Predictions of a model fitted to DFT (not simulated directly)

ML-r2SCAN run on tetragonal RuBaPt6 (P4/mmm, No. 123) finished: resistivity times mean free path along best axis = 10.6 ×10⁻¹⁶ Ω m²